Surrogate-model predictions

| compound | space group | system | functional | migration barrier [eV] |
|---|---|---|---|---|
| SiC | F-43m | tantalum interstitial migration, 3C, doubly positive | surrogate HSE | 1.86 |
| GeO2 | P4_2/mnm | molybdenum interstitial migration, rutile, net charge +4 | ML-predicted HSE | 1.86 |